Crystal & Symmetry & Method & Result \\
\hline
Cs2PtH6 & Fm-3m & ML-r2SCAN, quasi-harmonic to first order & average linear CTE at 300 K (r2SCAN) 29.6 ×10⁻⁶ K⁻¹ \\
MgTcB₄ & Pm, no. 6 & ML-r2SCAN, quasi-harmonic to first order & average linear CTE at 300 K (r2SCAN) 5.9 ×10⁻⁶ K⁻¹ \\
Ar₂Mo₆Se₁₃O₃ & P3m1, no. 156 & ML-r2SCAN+rVV10 & orientation-averaged linear expansion coefficient α(300 K) 8.8 ×10⁻⁶ K⁻¹ \\
pyrite-type iridium disulphide & - & ML-r2SCAN, quasi-harmonic to first order & average linear CTE at 300 K (r2SCAN) 7.2 ×10⁻⁶ K⁻¹ \\
silver selenogallate (AgGaSe₂) & I4̄2d, no. 122 & ML-r2SCAN+rVV10 & orientation-averaged linear expansion coefficient α(300 K) 6.1 ×10⁻⁶ K⁻¹ \\
WAl₂ & P6₂22, no. 180 & ML-r2SCAN, quasi-harmonic to first order & average linear CTE at 300 K (r2SCAN) 7.9 ×10⁻⁶ K⁻¹ \\
KYZrO₄ & Pmc2₁, no. 26 & ML-r2SCAN, quasi-harmonic to first order & average linear CTE at 300 K (r2SCAN) 9.7 ×10⁻⁶ K⁻¹ \\
Ti₄ZnIr₅ & R3̄m, no. 166 & ML-r2SCAN, quasi-harmonic to first order & average linear CTE at 300 K (r2SCAN) 9.1 ×10⁻⁶ K⁻¹ \\
KSrGa & P-3m1 & ML-r2SCAN, quasi-harmonic to first order & average linear CTE at 300 K (r2SCAN) 25.6 ×10⁻⁶ K⁻¹ \\
Sr₃Pd₃Cu & C2/m, no. 12 & ML-r2SCAN, quasi-harmonic to first order & average linear CTE at 300 K (r2SCAN) 15.8 ×10⁻⁶ K⁻¹ \\
La₂ScVS₆ & P2₁/c, no. 14 & ML-r2SCAN+rVV10, quasi-harmonic to first order & average linear CTE at 300 K (r2SCAN) 9.9 ×10⁻⁶ K⁻¹ \\
HfMnZn₂ & Fm3̄m, no. 225 & ML-r2SCAN & orientation-averaged linear expansion coefficient α(300 K) 13.6 ×10⁻⁶ K⁻¹ \\